Calculated results with some random noise added

| formula | symmetry | system | method | result |
|---|---|---|---|---|
| Sc2O3 | Ia-3 | interstitial Br in the +1 charge state, bixbyite | approximate r2SCAN | kinetic barrier to long-range diffusion (in all three dimensions) 1.64 eV |
| MoS2 | - | mobile interstitial Fe in the +1 charge state, bulk 2H, unpaired electrons: 3 | approximate r2SCAN | diffusion barrier (within the (0 0 1) plane) 0.29 eV |
| InP | F-43m | migration of interstitial tin, zinc-blende, charge 0 | approximate HSE06 | migration barrier (in all three dimensions) 0.81 eV |
| α-Al2O3 | - | diffusing Ta interstitials carrying total charge +2, unpaired electrons: 1 | approximate HSE06 | migration barrier (along [0 0 1]) 2.54 eV |